| Crystal | Space group | Theory | Result |
|---|---|---|---|
| LuGe2O5F | Pnma | ML-DFT-r2SCAN | formation energy -2.57 eV/atom |
| MgZn7Cu4Au24 | I-4m2 | ML-DFT-r2SCAN | phonon-limited resistivity at 300 K 9.0 μΩ cm |
| Fe2Ir9Zn | P4/mmm | ML-DFT-r2SCAN | shear modulus 150 GPa |
| BaRuIrAs2 | I-4m2 | ML-DFT-r2SCAN | predicted band gap 0.00 eV |